Properties predicted by machine learning for materials that may not exist (not calculations)

K2CaTiO4 (space group Pmn21) was studied in ML-DFT (r2SCAN), where its ε_∞ equals 2.77. LuAsO₃ (space group P2₁/c) was studied in ML-hybrid DFT (HSE06), where its ε_∞ equals 3.88. Within ML-DFT (r2SCAN), NbGaBa₂O₆ (space group P6₃/mmc) is found to have a r2SCAN electronic dielectric constant of 4.60. Within ML-r2SCAN+rVV10 and HSE06, MnKSb (space group P4/nmm) is found to have an ε_∞ of 7.19. Within ML-DFT (r2SCAN), Ag₂PdS₂O₈ (space group P1̄) is found to have an ε_∞ of 3.49. Within ML-HSE06, on the structure from r2SCAN, Li2Gd3VW4O20 (space group I-4) is found to have an ε_∞ of 3.77. SnYSrP₃ (space group Cmcm) was studied in ML-DFT (r2SCAN), where its r2SCAN electronic dielectric constant equals 9.7. Ti₃La₄O₁₂ (space group P3̄) was studied in ML-HSE06, on the structure from r2SCAN+U, where its ε_∞ equals 4.90. Within ML-HSEsol, RaBe3CdCu6O11 (space group P21) is found to have an ε_∞ of 4.31. RuGa₄HfO₁₀ (space group P321) was studied in ML-hybrid DFT (HSE06), where its ε_∞ equals 4.17. Within ML-HSE06+D3, P₂Te₂Se (space group R3̄m) is found to have an ε_∞ of 31.0. AlRbO₂ (space group R3̄m) was studied in ML-HSE06, on the structure from r2SCAN, where its high-frequency dielectric constant (HSE06) equals 3.09. BaNi2Ge2O7 (space group C2/c) was studied in ML-DFT (r2SCAN), where its ε_∞ equals 3.56. Mo₄Lu₂O₁₅ (space group P1̄) was studied in ML-r2SCAN+U and HSE06, where its ε_∞ equals 3.71. Sb₂P₄PtS₁₀ (space group C2/c) was studied in ML-hybrid DFT (HSE06), where its ε_∞ equals 6.46. Within ML-DFT (r2SCAN), CdHg₂TeSe₂ (space group Cmc2₁) is found to have a r2SCAN electronic dielectric constant of 10.9.